{"compound": "rhombohedral Ac2 Br3 Cl2 I4 La1", "space_group": "R-3, no. 148", "method": "ML-r2SCAN+rVV10", "B0 [GPa]": 20.5}
{"compound": "rhombohedral As2 S1 Te2", "space_group": "R-3m, no. 166", "method": "ML-r2SCAN+rVV10", "mh* [m0]": 0.34}
{"compound": "tetragonal Al8 Au7 C3 O3 Pd5", "space_group": "P4/mmm, no. 123", "method": "ML-DFT-r2SCAN", "bulk resistivity at room temperature [μΩ cm]": 22.7}
{"compound": "trigonal Al3 Cr1 O6", "space_group": "P321, no. 150", "system": "Al vacancy (V_Al) diffusion, ion charge: 2, path: the easiest", "method": "ML-HSE06 on a learned potential's paths", "migration barrier [eV]": 1.85}